{"compound": "Hf4O15Pb5Sn", "space_group": "R-3", "method": "ML-DFT (r2SCAN)", "formation energy [eV/atom]": -2.5}
{"compound": "RaSe", "space_group": "Cmc2_1", "method": "ML-TASK", "estimated band gap [eV]": 3.5}
{"compound": "BrCuO2Sr2", "space_group": "R-3m", "system": "H(i), in the growth limit that most favours this defect", "method": "ML-r2SCAN with HSE06 band edges", "remark": "further charges may be stable", "formation energy (EF = Eg/2) [eV]": 1.8}
{"compound": "BeMgSe2", "space_group": "R3m", "method": "ML-r2SCAN and r2SCAN+rVV10", "static relative permittivity": 8}